Learned estimates of DFT results (not calculations):

ML-HSE06 + SOC run on AlAs/AlAs on Si0.75Ge0.25(001) (remark: this method failed a lab check) finished: hole barrier from the first layer into the second = 0.01 eV
ML-r²SCAN, from the Fermi surface run on Ga2Au2Ba (space group No. 42) finished: mean plasma frequency = 3.84 eV
ML-r²SCAN with HSE06 band edges run on silicon (111) with a Hf5Si3 overlayer, with S segregated at the interface (remark: this method failed a lab check) finished: electron barrier = 0.44 eV
ML-r²SCAN run on In2MgY4Ca (space group No. 123) finished: plasma frequency = 2.23 eV
ML-r²SCAN+rVV10 with HSE06 band edges run on hexagonal tantalum disilicide (0001)/cubic strontium chloride (111) interface, lattice match 2 (remark: this method failed a lab check) finished: electron barrier = 2.32 eV
ML-r²SCAN+rVV10 with HSE06 band edges run on gold (111)/antifluorite-type lithium oxide (110) interface finished: electron barrier = 4.33 eV
ML-r²SCAN+rVV10 with HSE06 band edges run on LiRbTe (space group No. 62), tellurium-site vacancy (V_{Te}), growth conditions giving the lowest defect formation energy (remark: further charges may be stable) finished: formation energy with Fermi level in mid gap = 0.39 eV
ML-r²SCAN run on Rb3NaIr4F20 (space group C2/c), (001) surface finished: surface energy = 0.17 J/m²